CdInAlTe4 (I-4)
functional: ML-r2SCAN+rVV10
cv at 298 K: 0.218 kJ/(kg K)